Crystal  Symmetry  Case  Theory  Result
Mn₄Pd₁₅Ga  P4/mmm, No. 123  (001) surface plane  ML-RPBE  carbon adsorption energy calculated with the RPBE functional 2.3 eV
PbBe₄Au₃O₁₂  P2, No. 3  (001) surface plane  an ML model of the study of adsorption in HSE06 (starting from r²SCAN's structures)  ΔE_H* (HSE06) -2.5 eV
Ba₃GaN₃  P2₁/c, No. 14  (100) surface plane  an ML model of the study of adsorption in HSE06+D4 (starting from r²SCAN+rVV10's structures)  adsorption energy of oxygen from HSE06 with the D4 dispersion correction 0.3 eV
CsBr₃  Pnma, No. 62  (010) surface plane  an ML model of the study of adsorption in HSE06 (starting from r²SCAN's structures)  ΔE_H* (HSE06) 0.6 eV
Hf₃Zr  Imm2, No. 44  (013) surface plane  ML-RPBE  RPBE-calculated adsorption energy E_ads for CO -3.2 eV
TiIrPd₆  P4/mmm, No. 123  (112) surface plane  ML-RPBE  RPBE-calculated adsorption energy E_ads for CO -1.9 eV
Tb₂MnPt₃  P6₃/mmc, No. 194  (0001) surface plane  ML-r²SCAN  DFT-r2SCAN adsorption energy of atomic oxygen -2.0 eV
GdFeO3-type TbVO₃  -  (121) surface plane  ML-RPBE  hydrogen adsorption energy calculated with the RPBE functional -0.4 eV
LaY6MgGa2PtAu6  Amm2  (102) surface  ML-RPBE  sulfur adsorption energy calculated with the RPBE functional -2.7 eV
RhTe2  P-3m1  (01-13) surface  ML-RPBE  sulfur adsorption energy calculated with the RPBE functional 0.5 eV
FeMgRuGe  F4̄3m, No. 216  (110) surface plane  ML-RPBE  RPBE-calculated adsorption energy E_ads for OH -0.8 eV
Y₇Zr₃O₂  Cmmm, No. 65  (010) surface plane  ML-RPBE  hydrogen adsorption energy calculated with the RPBE functional -0.9 eV